orthorhombic YNiIn2 (Cmcm)
functional: ML-r2SCAN
αV/3 at 300 K: 13 ppm/K

Al0.625Ga0.375As0.875P0.125/Al0.0625Ga0.9375P0.6875Sb0.3125 heterojunction, coherently strained to (001)-oriented InP
functional: ML-HSE06 + spin-orbit coupling
remark: this method failed a lab check
electron barrier from Al0.625Ga0.375As0.875P0.125 into Al0.0625Ga0.9375P0.6875Sb0.3125: -0.1 eV

Fm-3m CaO(100) on Cmc21 Si2N2O(110)
functional: ML-r2SCAN+rVV10
remark: this method failed a lab check
work of separation: 1.9 J/m2

orthorhombic SrGa4O7 (Pmn2_1)
functional: ML-HSE06
electronic contribution to the dielectric constant: 3.0

hexagonal PdPt2Ni3 (P6/mmm)
functional: ML-r2SCAN
ħω_p: 6.0 eV

amorphous Si32.5Y7.4Ca3.5O10.8N45.9
functional: ML-r2SCAN
remark: a learned potential made the glass
static relative permittivity: 11

tetragonal Rb2Sr4PoBr8 (I4/m)
functional: ML-HSEsol
electronic contribution to the dielectric constant: 3.0

cubic CaAgZnAl (F-43m)
functional: ML-r2SCAN
ħω_p: 6.1 eV

cubic SiZn3(110) surface (Pm-3m)
functional: ML-r2SCAN
work function φ: 4.3 eV

orthorhombic BaAlGe4O3N5 (Cmc2_1)
functional: ML-r2SCAN
static relative permittivity: 13

monoclinic K12Ho2Pa3CuO19 (Pm)
functional: ML-r2SCAN
remark: without LO-TO splitting
ω_max(Γ): 711 cm^-1

amorphous cobalt-aluminum-silicon-boron (42 at.% Co, 15 at.% Al, 26 at.% Si and 17 at.% B)
functional: ML-r2SCAN
remark: a learned potential made the glass; the modulus is about 15% above a fully relaxed glass's
modulus of elasticity in tension: 187 GPa